Properties predicted by machine learning for possibly hypothetical materials

CdBr2 (space group I41/acd), neutral Cd vacancy, Cd-rich; ML-r2SCAN+rVV10; formation enthalpy: 4.60 eV
strontium pyrovanadate (Sr2V2O7) (space group P2_1/c, No. 14), neutral Sr vacancy (Vac_{Sr}), Sr-rich; ML-r2SCAN+U; formation enthalpy: 11.24 eV